Predictions of a model fitted to DFT for possibly hypothetical materials (not first-principles results).

Calculations on intermetallic V2Ru3Zn [Cmmm, No. 65] with ML-r2SCAN yield a formation enthalpy of -0.34 eV atom⁻¹. With ML-r2SCAN, we obtain for Ca3Ni4Si4N3 [I4/mmm, No. 139] a formation enthalpy of -0.93 eV atom⁻¹. With ML-r2SCAN, we obtain for the erbium nickel carbide ErNiC2 [P4/nmm, No. 129] a formation enthalpy of -0.40 eV atom⁻¹. Calculations on the copper cadmium cesium selenide CuCd2CsSe4 [Cm, No. 8] with ML-r2SCAN yield a formation enthalpy of -0.66 eV atom⁻¹. With ML-rev-vdW-DF2, we obtain for intermetallic TaCr3Co4Pt24 [Pm, No. 6] a formation enthalpy of -0.19 eV atom⁻¹. Calculations on the chromium iridium oxide CrIr2O6 [P2_1/c, No. 14] with ML-r2SCAN yield a formation enthalpy of -1.37 eV atom⁻¹. Calculations on the copper nitride CuN [F-43m, No. 216] with ML-r2SCAN yield a formation enthalpy of 0.26 eV atom⁻¹. With ML-r2SCAN+U, we obtain for the barium tantalum vanadium oxide Ba5Ta2V4O18 [P2_1/c, No. 14] a formation enthalpy of -3.07 eV atom⁻¹. Calculations on the thallium tin telluride Tl2SnTe5 [P-1, No. 2] with ML-r2SCAN+rVV10 yield a formation enthalpy of -0.20 eV atom⁻¹. With ML-r2SCAN, we obtain for intermetallic Sr2In6Ir [P-3m1, No. 164] a formation enthalpy of -0.41 eV atom⁻¹. Calculations on intermetallic YRh2Cu10 [Fmmm, No. 69] with ML-r2SCAN yield a formation enthalpy of -0.12 eV atom⁻¹. With ML-r2SCAN, we obtain for Sc3SbTe [P3m1] a formation enthalpy of -0.99 eV atom⁻¹. With ML-r2SCAN, we obtain for Sc2Mo7C9 [P-6m2] a formation enthalpy of -0.29 eV atom⁻¹. With ML-HSE06, we obtain for CaMgO2 [R-3m] a formation enthalpy of -2.84 eV atom⁻¹. Calculations on HfSi2CN3 [Pnma, No. 62] with ML-r2SCAN yield a formation enthalpy of -1.05 eV atom⁻¹. With ML-r2SCAN, we obtain for intermetallic Sc3MoIr2 [P-3m1, No. 164] a formation enthalpy of -0.71 eV atom⁻¹. Calculations on Ti(N3)F [P-6m2, No. 187] with ML-PBE0 yield a formation enthalpy of -1.16 eV atom⁻¹. With ML-r2SCAN, we obtain for the rubidium sodium zinc chloride Rb3NaZn2Cl9 [P-3m1, No. 164] a formation enthalpy of -1.76 eV atom⁻¹. Calculations on the barium gold arsenide Ba2AuAs3 [Fmmm, No. 69] with ML-r2SCAN yield a formation enthalpy of -0.94 eV atom⁻¹. Calculations on intermetallic BaRhZn2Bi [P4/mmm, No. 123] with ML-r2SCAN yield a formation enthalpy of -0.48 eV atom⁻¹. Calculations on intermetallic Sn4Pd2TaAu [R-3m, No. 166] with ML-r2SCAN yield a formation enthalpy of -0.17 eV atom⁻¹. Calculations on the strontium manganese tin oxide Sr2MnSn2O8 [C2/m, No. 12] with ML-r2SCAN+U yield a formation enthalpy of -2.37 eV atom⁻¹. With ML-r2SCANh, we obtain for the sodium calcium scandium sulfide NaCaScS6 [Cmcm, No. 63] a formation enthalpy of -1.39 eV atom⁻¹. With ML-HSE06, we obtain for Be2PTe [P-4m2, No. 115] a formation enthalpy of -0.25 eV atom⁻¹.